ML-r2SCAN meta-GGA predicts that ZrO(CO3) (zirconium oxycarbonate) (P21/c, #14) has a formation energy from the elements of -2.52 eV/atom.